These calculated values have been blurred a little, so none is exact

[approximate HSE] diamond (carbon), aluminum on a lattice site paired with a hydrogen interstitial: binding energy (positive if they attract) (Al_C(-1) + H_i(0) → Al_C–H_i(-1)) = -0.17 eV
[approximate HSE] baddeleyite-type hafnium oxide, carbon-for-oxygen substitution paired with a strontium-for-hafnium substitution (remark: the host may rearrange around C_O–Sr_Hf(+1)): binding energy (positive if they attract) (C_O(+3) + Sr_Hf(-2) → C_O–Sr_Hf(+1)) = 2.01 eV
[approximate HSE] fluorite calcium fluoride, lanthanum-for-calcium substitution paired with a lanthanum-for-calcium substitution: binding energy (positive if they attract) (La_Ca(+1) + La_Ca(+1) → La_Ca–La_Ca(+2)) = -0.14 eV
[approximate HSE] germanium, indium on a lattice site paired with nitrogen on a lattice site: binding energy (positive if they attract) (In_Ge(-1) + N_Ge(+1) → In_Ge–N_Ge(0)) = 1.28 eV
[approximate HSE] α-Al2O3 in R-3c, Hf on Al's site next to a vacancy of O: binding energy (positive if they attract) (Hf_Al(+1) + v_O(0) → Hf_Al–v_O(+1)) = 0.79 eV